Output of a DFT surrogate.

crystal & symmetry & case & functional & result \\
\hline
Li2Zr2SnAs2O12 & P-1 & (110) surface & ML-RPBE & E$_{ads}$(H) from RPBE -0.14 eV \\
In$_{10}$MgO$_{16}$ & R3m & (11-20) face & ML-r2SCAN+rVV10 & surface energy 1.40 J/m^2 \\
Mn$_3$Ti$_8$Sc$_3$Ca$_4$ & R-3m & - & ML-r2SCAN meta-GGA & ρ(300 K) 115 μΩ-cm \\
SnGaScSrBaO$_3$ & Pbcm & - & ML-r2SCAN meta-GGA & G-modulus 42.3 GPa \\